ML estimates for real and hypothetical materials:

Within ML-r2SCAN, Pd<sub>5</sub>PtAs<sub>2</sub> (Immm) is found to have an interband ε2 (0.75 eV) of 51.

Li<sub>2</sub>YTa<sub>2</sub>Sn<sub>2</sub>Pd (R-3m) was studied in ML-r2SCAN, where its interband ε2 (0.75 eV) equals 23.0.